{"formula": "SnLa on amorphous ZrO2", "xc": "ML-DFT (r2SCAN)", "remark": "a learned potential made the glass; this method failed a lab check", "effective work function [eV]": 3.57}
{"formula": "crystalline MoPbN2 in contact with a-Al2O3", "xc": "ML-DFT (r2SCAN)", "remark": "a learned potential made the glass; this method failed a lab check", "effective work function [eV]": 4.04}
{"formula": "Ni3Nb in contact with a-HfO2", "xc": "ML-DFT (r2SCAN)", "remark": "a learned potential made the glass; this method failed a lab check", "effective work function [eV]": 4.12}
{"formula": "Hf3Ca in contact with a-ZrO2", "xc": "ML-DFT (r2SCAN)", "remark": "a learned potential made the glass; this method failed a lab check", "effective work function [eV]": 3.56}
{"formula": "crystalline CdRh in contact with a-Al2O3", "xc": "ML-DFT (r2SCAN)", "remark": "a learned potential made the glass; this method failed a lab check", "effective work function [eV]": 4.68}
{"formula": "crystalline Zr3AlC4 in contact with a-Al2O3", "xc": "ML-DFT (r2SCAN)", "remark": "a learned potential made the glass; this method failed a lab check", "effective work function [eV]": 3.54}
{"formula": "Re3Ru in contact with a-HfO2", "xc": "ML-DFT (r2SCAN)", "remark": "a learned potential made the glass; this method failed a lab check", "effective work function [eV]": 4.18}
{"formula": "Fe3Al on amorphous HfSiO4", "xc": "ML-DFT (r2SCAN)", "remark": "a learned potential made the glass; this method failed a lab check", "effective work function [eV]": 4.18}
{"formula": "MnPt in contact with a-SiO2", "xc": "ML-DFT (r2SCAN)", "remark": "a learned potential made the glass; this method failed a lab check", "effective work function [eV]": 4.62}
{"formula": "crystalline Zr3Mo in contact with a-HfO2, with 4.5 interfacial O atoms per nm²", "xc": "ML-DFT (r2SCAN)", "remark": "a learned potential made the glass; this method failed a lab check", "effective work function [eV]": 3.55}
{"formula": "Ti in contact with a-ZrO2", "xc": "ML-DFT (r2SCAN)", "remark": "a learned potential made the glass; this method failed a lab check", "effective work function [eV]": 3.73}
{"formula": "crystalline Zn on amorphous HfSiO4 with 7 O/nm² between them", "xc": "ML-DFT (r2SCAN)", "remark": "a learned potential made the glass; this method failed a lab check", "effective work function [eV]": 4.71}
{"formula": "AuMg on amorphous SiO2", "xc": "ML-DFT (r2SCAN)", "remark": "a learned potential made the glass; this method failed a lab check", "effective work function [eV]": 3.48}
{"formula": "Zr3Si in contact with a-ZrO2", "xc": "ML-DFT (r2SCAN)", "remark": "a learned potential made the glass; this method failed a lab check", "effective work function [eV]": 3.69}
{"formula": "RuMo in contact with a-ZrO2", "xc": "ML-DFT (r2SCAN)", "remark": "a learned potential made the glass; this method failed a lab check", "effective work function [eV]": 4.17}
{"formula": "Be3Ir in contact with a-ZrO2", "xc": "ML-DFT (r2SCAN)", "remark": "a learned potential made the glass; this method failed a lab check", "effective work function [eV]": 3.75}
{"formula": "BaPt in contact with a-ZrO2, with 7 interfacial O atoms per nm²", "xc": "ML-DFT (r2SCAN)", "remark": "a learned potential made the glass; this method failed a lab check", "effective work function [eV]": 3.98}
{"formula": "AlSi3 in contact with a-Al2O3, with 4.5 interfacial O atoms per nm²", "xc": "ML-DFT (r2SCAN)", "remark": "a learned potential made the glass; this method failed a lab check", "effective work function [eV]": 3.87}
{"formula": "Mo3Ti in contact with a-HfSiO4", "xc": "ML-DFT (r2SCAN)", "remark": "a learned potential made the glass; this method failed a lab check", "effective work function [eV]": 4.08}
{"formula": "CoIr in contact with a-SiO2", "xc": "ML-DFT (r2SCAN)", "remark": "a learned potential made the glass; this method failed a lab check", "effective work function [eV]": 4.73}
{"formula": "TaNb in contact with a-Al2O3", "xc": "ML-DFT (r2SCAN)", "remark": "a learned potential made the glass; this method failed a lab check", "effective work function [eV]": 3.86}
{"formula": "Lu3Zr in contact with a-ZrO2, with 7 interfacial O atoms per nm²", "xc": "ML-DFT (r2SCAN)", "remark": "a learned potential made the glass; this method failed a lab check", "effective work function [eV]": 3.50}
{"formula": "Zr3Sn on amorphous ZrO2", "xc": "ML-DFT (r2SCAN)", "remark": "a learned potential made the glass; this method failed a lab check", "effective work function [eV]": 3.69}
{"formula": "Bi3Sc on amorphous HfO2", "xc": "ML-DFT (r2SCAN)", "remark": "a learned potential made the glass; this method failed a lab check", "effective work function [eV]": 3.66}
{"formula": "crystalline Ti3Al in contact with a-ZrO2", "xc": "ML-DFT (r2SCAN)", "remark": "a learned potential made the glass; this method failed a lab check", "effective work function [eV]": 3.65}
{"formula": "crystalline NbWC2 in contact with a-HfSiO4", "xc": "ML-DFT (r2SCAN)", "remark": "a learned potential made the glass; this method failed a lab check", "effective work function [eV]": 4.45}
{"formula": "Nb3Sc in contact with a-HfSiO4, with 4.5 interfacial O atoms per nm²", "xc": "ML-DFT (r2SCAN)", "remark": "a learned potential made the glass; this method failed a lab check", "effective work function [eV]": 3.93}
{"formula": "crystalline PtCd on amorphous HfSiO4 with 4.5 O/nm² between them", "xc": "ML-DFT (r2SCAN)", "remark": "a learned potential made the glass; this method failed a lab check", "effective work function [eV]": 5.67}
{"formula": "Ga3Al on amorphous SiO2", "xc": "ML-DFT (r2SCAN)", "remark": "a learned potential made the glass; this method failed a lab check", "effective work function [eV]": 4.11}
{"formula": "crystalline TiW on amorphous Al2O3 with 4.5 O/nm² between them", "xc": "ML-DFT (r2SCAN)", "remark": "a learned potential made the glass; this method failed a lab check", "effective work function [eV]": 4.20}
{"formula": "SbTi in contact with a-Al2O3", "xc": "ML-DFT (r2SCAN)", "remark": "a learned potential made the glass; this method failed a lab check", "effective work function [eV]": 4.20}
{"formula": "crystalline HfRu in contact with a-ZrO2", "xc": "ML-DFT (r2SCAN)", "remark": "a learned potential made the glass; this method failed a lab check", "effective work function [eV]": 3.72}